Machine-learning estimates, not calculations

fcc Pt(111)/monoclinic HfTe3(001) junction; estimated r2SCAN+rVV10; work of interfacial separation: 1.51 J/m^2
Sr(001) in contact with C49-structured TiSi2(111); estimated r2SCAN+rVV10 (remark: this method has passed no lab check, and failed one on pairs that react); work of separation (WoS): 1.69 J/m^2
Pm-3m PdCu3(100) on I-4 ZnIn2Se4(001); estimated r2SCAN+rVV10 (remark: this method failed a lab check: work of separation); work of interfacial separation: 1.58 J/m^2
Cmc21 Cs2Se3(110) on R-3m Ba2NF(01-12); estimated r2SCAN+rVV10; work of interfacial separation: 0.46 J/m^2
hexagonal CaAgP(0001)/orthorhombic Rb2PtS2(011) junction; estimated r2SCAN+rVV10; work of interfacial separation: 0.79 J/m^2
trigonal Te(10-10)/orthorhombic K2Se3(100) junction; estimated r2SCAN+rVV10; work of interfacial separation: 0.32 J/m^2
orthorhombic CsS(011)/rhombohedral BaNiF6(11-20) junction; estimated r2SCAN+rVV10; work of interfacial separation: 0.79 J/m^2
SiO2(101) (I-42d)/cubic K2SiF6(111) junction; estimated r2SCAN+rVV10; work of interfacial separation: 0.25 J/m^2
trigonal Ge2As2Te5(0001)/cubic BeS(111)A junction; estimated r2SCAN+rVV10; work of interfacial separation: 0.33 J/m^2
Fm-3m LaTe(100) on P-4m2 InGaSb2(001) [zincblende (100)]; estimated r2SCAN+rVV10 (remark: this method failed a lab check: work of separation); work of interfacial separation: 1.34 J/m^2
rock-salt NaH(100)/orthorhombic Ag2SiO3(010) junction; estimated r2SCAN+rVV10; work of interfacial separation: 1.35 J/m^2
WC-type MoP(10-11)/orthorhombic LaAsTe(101) junction; estimated r2SCAN+rVV10 (remark: this method failed a lab check: work of separation); work of interfacial separation: 1.39 J/m^2